# Learned estimates of DFT results (not calculations)

| crystal | method | remark | electron barrier [eV] |
|---|---|---|---|
| monolayer HfS2 on Au(111) | ML-r2SCAN+rVV10 with HSE06 band edges | this method failed a lab check | 0.31 |
| graphite/BiOI monolayer | ML-r2SCAN+rVV10 with HSE06 band edges | this method failed a lab check | -0.15 |
| Au(100)/ZrS3 monolayer | ML-r2SCAN+rVV10 with HSE06 band edges | this method failed a lab check | 0.17 |
| Ir(100)/GaS monolayer | ML-r2SCAN+rVV10 with HSE06 band edges | this method failed a lab check | 1.04 |
| RhTe2/ZrNCl monolayer | ML-r2SCAN+rVV10 with HSE06 band edges | this method failed a lab check | 0.50 |
| monolayer α-In2Se3 (octahedral In down) on Ir(111) | ML-r2SCAN+rVV10 with HSE06 band edges | this method failed a lab check | -0.28 |
| Sb(0001)/SnS monolayer | ML-r2SCAN+rVV10 with HSE06 band edges | this method failed a lab check | 1.09 |
| monolayer WSSe (S side down) on Mo(111) | ML-r2SCAN+rVV10 with HSE06 band edges | this method failed a lab check | 0.65 |
| TiS2/BiOCl monolayer | ML-r2SCAN+rVV10 with HSE06 band edges | this method failed a lab check | 1.27 |
| monolayer SnS on HfTe2 | ML-r2SCAN+rVV10 with HSE06 band edges | this method failed a lab check | 1.73 |
| monolayer BiOI on TaN(100) | ML-r2SCAN+rVV10 with HSE06 band edges | this method failed a lab check | -0.80 |
| monolayer ZrS2 on NiSi2(111) | ML-r2SCAN+rVV10 with HSE06 band edges | this method failed a lab check | 0.41 |
| Al(111)/MoTe2 monolayer | ML-r2SCAN+rVV10 with HSE06 band edges | this method failed a lab check | 0.45 |
| Zn(0001)/Sb2Te3 monolayer | ML-r2SCAN+rVV10 with HSE06 band edges | this method failed a lab check | -0.18 |
| Ti2CCl2/WSSe monolayer (S side down) | ML-r2SCAN+rVV10 with HSE06 band edges | this method failed a lab check | 0.72 |
| Mo(111)/antimonene monolayer | ML-r2SCAN+rVV10 with HSE06 band edges | this method failed a lab check | 1.03 |
| monolayer GeSe on TiTe2 | ML-r2SCAN+rVV10 with HSE06 band edges | this method failed a lab check | 1.62 |
| PtTe2/BiOBr monolayer | ML-r2SCAN+rVV10 with HSE06 band edges | this method failed a lab check | -0.28 |
| Cu(110)/PtS2 monolayer | ML-r2SCAN+rVV10 with HSE06 band edges | this method failed a lab check | 0.99 |
| Pd(111)/Sb2Te3 monolayer | ML-r2SCAN+rVV10 with HSE06 band edges | this method failed a lab check | 0.02 |
| PdTe2/MoSSe monolayer (S side down) | ML-r2SCAN+rVV10 with HSE06 band edges | this method failed a lab check | 0.49 |
| Ta(110)/arsenene monolayer | ML-r2SCAN+rVV10 with HSE06 band edges | this method failed a lab check | 0.96 |
| Ni(100)/GaTe monolayer | ML-r2SCAN+rVV10 with HSE06 band edges | this method failed a lab check | 0.76 |
| NbS2/WSi2N4 monolayer | ML-r2SCAN+rVV10 with HSE06 band edges | this method failed a lab check | 2.39 |
| ZrC(100)/GaS monolayer | ML-r2SCAN+rVV10 with HSE06 band edges | this method failed a lab check | 0.35 |
| TiS2/SnO monolayer | ML-r2SCAN+rVV10 with HSE06 band edges | this method failed a lab check | 3.22 |
| Ru(10-10)/α-In2Se3 monolayer (octahedral In down) | ML-r2SCAN+rVV10 with HSE06 band edges | this method failed a lab check | -0.04 |
| Sc(0001)/phosphorene monolayer | ML-r2SCAN+rVV10 with HSE06 band edges | this method failed a lab check | 0.79 |
| Mo(100)/SnSe2 monolayer | ML-r2SCAN+rVV10 with HSE06 band edges | this method failed a lab check | 0.29 |
| ZrSiTe/Bi2Se3 monolayer | ML-r2SCAN+rVV10 with HSE06 band edges | this method failed a lab check | -0.40 |
| Td-WTe2/ZrS3 monolayer | ML-r2SCAN+rVV10 with HSE06 band edges | this method failed a lab check | 0.20 |
| Y(0001)/GaTe monolayer | ML-r2SCAN+rVV10 with HSE06 band edges | this method failed a lab check | 1.00 |